Estimates, from a fitted model

For each compound: ML-estimated Poisson coefficient; ML-estimated bulk modulus [GPa]
Pr2Ag6Si19 | 0.27 98
La6SrO8(SO4)2 | 0.32 106
Sn0.97Sb0.03O2 | 0.29 208
Al0.9Ga0.1 | 0.32 76
GaCu(ZrN)4 | 0.27 188
Tm0.25Sc0.75 | 0.26 53
FeCoPd | 0.33 175
Zr2Al0.1Sb0.9C | 0.25 143
MnC6N6O3 | 0.36 19.9
LiEu2NiN2 | 0.26 75
Eu8Ge4Cl9O7 | 0.28 46.3
Al2SbSe8Ag5 | 0.36 44.2
Hf0.3Zr0.7C0.967 | 0.19 226
W4S11 | 0.23 37.5
Al0.04Ge1.96As | 0.22 48.9
Ge0.85Co0.15 | 0.27 95
Zr2.1Ni2Sn0.9 | 0.31 148
Y4As2O11 | 0.30 127
Sn2IrS (P63/mmc) | 0.32 106
CaLa3Ge8 | 0.28 64
Au2WO6 (P212121) | 0.30 66
Cu2SrAs2Se6 | 0.28 32.6
OIr3 | 0.32 307
Nd6TiS11 | 0.28 78
MnGaAu2 (Fm-3m) | 0.42 116
Zn0.1Be0.9O | 0.24 199
Ni4Sb10.1Sn1.9 | 0.29 82
Mo4Er2Al3Si3 | 0.24 144
Al0.77Ga0.23N | 0.24 205
Ta0.2Zr0.8N0.99 | 0.26 258
Cr2GeN | 0.27 172
Zn0.98Co0.02O | 0.35 143